Calculated results with some random noise added

{"compound": "ordered zinc-blende Si0.5Ge0.5", "system": "Be interstitial migration, charge state +2", "method": "approximate HSE06", "3D migration barrier [eV]": 0.02}
{"compound": "tetragonal SrTiO3", "system": "Sb interstitial migration, charge state +3", "method": "approximate r2SCAN", "remark": "At the highest saddle the closed shell isn't the lowest electronic state", "3D migration barrier [eV]": 2.14}
{"compound": "monoclinic HfO2", "system": "N interstitial migration, charge state +3", "method": "approximate r2SCAN", "(1 0 0) in-plane migration barrier [eV]": 1.73}
{"compound": "fcc Au", "system": "diffusion of Au-site Re via Au vacancies", "method": "approximate r2SCAN", "3D migration barrier [eV]": 1.14}